Surrogate-model predictions

Q: What does estimated r2SCAN+rVV10 give for TaNi2(001)/PdSb2(110)?
A: The ideal work of separation is 3.19 J/m².

Q: What does estimated r2SCAN+rVV10 give for TaNi2(001)/Sr3SiO(010) (remark: this method failed a lab check: work of separation)?
A: The ideal work of separation is 1.67 J/m².

Task: estimate the estimated r2SCAN+rVV10 result for Cccm SrGa2Te4(010) on Immm Sr2PdO3(001).
Answer: ideal work of separation 0.55 J/m²

Q: What does estimated r2SCAN+rVV10 give for Nb3B2(110)/CuAu(001)?
A: The ideal work of separation is 3.99 J/m².